The ML-estimated room-temperature resistivity of Yb3Rh4Al13 is 90 μΩ cm.